Compound  Symmetry  Method  Static dielectric constant
K4CdP2  R-3m  ML-r2SCAN and r2SCAN+rVV10  8
Ta2Fe4ZnSi  P4/mmm  ML-DFT (r2SCAN)  48
Ba11Sr4AgO16 (barium strontium silver oxide)  I4/mmm, #139  ML-DFT (r2SCAN)  37
Hf3SnO8  P1  ML-DFT (r2SCAN)  19